Estimated by a model fitted to DFT

3C-SiC, Be at a site normally held by Si paired with the Ag_C substitutional defect at nearest-neighbour distance by ML-estimated HSE06 => neutral-state association energy 3.85 eV
monoclinic ZrO2, Be interstitial beside C in place of one Zr atom by estimated HSE06 => binding energy with pair and constituents neutral 3.45 eV
wurtzite GaN, Ti on Ga's site next to interstitial Cu by estimated HSE06 => complex binding energy with E_F at the valence band's top -0.81 eV
diamond cubic Si, Ag in place of one Si atom paired with a Cl interstitial by ML-estimated HSE06 => binding energy when E_F lies at mid-gap 1.06 eV
HfO2 (space group Pca21), Sc_Hf-Cr_i pair by ML-estimated HSE06 => reaction energy gain for Sc_Hf(-1) + Cr_i(+3) → Sc_Hf–Cr_i(+2) 0.97 eV
zincite (ZnO), Cu_i-Zn_i pair by ML-predicted HSE06 => defect-pair binding energy for Cu_i(+1) + Zn_i(+2) → Cu_i–Zn_i(+3) -0.75 eV
α-Al2O3, Mo at an Al site paired with a W atom occupying an Al site by ML-estimated HSE06 => binding energy (positive if they attract) (Mo_Al(-1) + W_Al(-1) → Mo_Al–W_Al(-2)) 1.1 eV
zinc-blende InP, substitutional B on the In site next to a single P atom replacing In by ML-predicted HSE06 => binding energy (positive if they attract) (between neutral defects) 0.22 eV
α-quartz SiO2 (space group P3221), one Sn atom in place of a host Si atom adjacent to Ga occupying one Si site by estimated HSE06 => binding energy in the neutral charge state 0.15 eV
aluminum nitride, substitutional O on the N site next to an interstitial vanadium atom by ML-HSE06 hybrid DFT => pair binding energy (neutral pair from neutral constituents, energy cost of separating the pair) 1.48 eV
bixbyite Sc2O3, 1NN complex of the F_O substitutional defect with In on the Sc sublattice by ML-estimated HSE06 => binding energy of the neutral pair 0.44 eV
Hf0.5Zr0.5O2 in hafnia's polar orthorhombic form, with Hf and Zr in alternate (001) planes, As on the Zr site next to Si in place of one Zr atom by estimated HSE06 => complex binding energy with E_F at the host's own trapped hole's level 0.47 eV